Estimates, from a fitted model

ML-estimated bandgap [eV]
Zn0.89Ca0.11O 3.35
monoclinic NaLa₂TaSe₆ (space group P2₁/c) 1.04
Li₂ZrSeO₆ 4.15
Zn₀.₉₄Cd₀.₀₆GeP₂ 2.02
PbSe₀.₈₈S₀.₁₂ 0.22
Yb2Mn2O5 2.83
RbInTe₂ 1.88
orthorhombic La₃NbS₇ (space group Cmcm) 1.58
KTa3(TiO6)2 3.38
Pb2Bi2Te2S2.4Se0.6 0.38
Cs₉Be₂Ge₂As₄P₃ 1.23
Al₀.₇₇In₀.₂₃As₀.₆Sb₀.₄ 1.56
ZnSe₀.₅₄Te₀.₄₆ 2.24
Rb2WBr0.02Cl5.98 1.73
In₀.₁₃Ga₀.₈₇HO₂ 4.65
SnBSbO₄ 3.06